Values estimated by a neural network for materials that may not exist (not calculations).

compound	method	remark	Schottky barrier height for electrons [eV]
monolayer ZrSe₃/CoSi₂(111) interface	ML-r2SCAN+rVV10 with HSE06 band edges	this method failed a lab check	0.3
monolayer WSSe (Se side down)/HfTe₂ interface	ML-r2SCAN+rVV10 with HSE06 band edges	this method failed a lab check	1.5
monolayer PtSe₂/TaC(100) interface	ML-r2SCAN+rVV10 with HSE06 band edges	this method failed a lab check	0.6
monolayer ZrS₃/VS₂ interface	ML-r2SCAN+rVV10 with HSE06 band edges	this method failed a lab check	0.9